Estimates for ideal, clean interfaces

estimated r2SCAN+rVV10 predicts that P21/c Co2Al9(001) on Im-3m Cs(100) has a work of separation of 0.85 J/m2.
estimated r2SCAN+rVV10 gives Pm-3m TmTl(110) on Pm-3m Sr3SnO(110) a work of separation of 1.15 J/m2.
estimated r2SCAN+rVV10 gives Fm-3m TbAs(100) on Fm-3m Al(111) a work of separation of 1.16 J/m2.
estimated r2SCAN+rVV10 gives face-centered cubic Rh (110) covered by cubic LuPd (110) a work of separation of 4.31 J/m2.
estimated r2SCAN+rVV10 gives cubic GaAs (100) covered by monoclinic HfTe3 (001) (remark: this method failed a lab check: work of separation) a work of separation of 0.46 J/m2.
estimated r2SCAN+rVV10 gives cubic PmPo (100) covered by trigonal SiTe2 (10-10) a work of separation of 1.07 J/m2.
estimated r2SCAN+rVV10 predicts that P21/c MoO2(10-1) on I-42d CaGeN2(100) (remark: this method failed a lab check: work of separation) has a work of separation of 2.19 J/m2.
estimated r2SCAN+rVV10 predicts that spinel MgSc2S4 (110) covered by hexagonal Hf5Si3 (10-10) (remark: this method failed a lab check: work of separation) has a work of separation of 2.23 J/m2.
estimated r2SCAN+rVV10 predicts that face-centered cubic Ni (100) covered by bct In (101) has a work of separation of 3.08 J/m2.
estimated r2SCAN+rVV10 predicts that cubic ZrC (100) covered by cubic SrHg (110) has a work of separation of 1.51 J/m2.
estimated r2SCAN+rVV10 gives L12 NbRh3 (110) covered by 413 MAX phase AlTi4N3 (0001) a work of separation of 5.26 J/m2.
estimated r2SCAN+rVV10 gives hexagonal Zr (10-11) covered by monoclinic Hf2Te (100) a work of separation of 2.61 J/m2.
estimated r2SCAN+rVV10 gives Pnma IrGe(011) on P-3m1 Sb2Te(0001) a work of separation of 1.09 J/m2.
estimated r2SCAN+rVV10 predicts that C-type Lu2O3 (110) covered by tetragonal Mo3B2 (201) (remark: this method failed a lab check: work of separation) has a work of separation of 1.5 J/m2.
estimated r2SCAN+rVV10 gives Ce (111) on ZrO2 (001) (tetragonal zirconia type) (remark: this method failed a lab check: a work of adhesion's change between two substrates) a work of separation of 1.96 J/m2.
estimated r2SCAN+rVV10 gives monoclinic As2S3 (010) covered by tetragonal AgGaSe2 (110) a work of separation of 0.27 J/m2.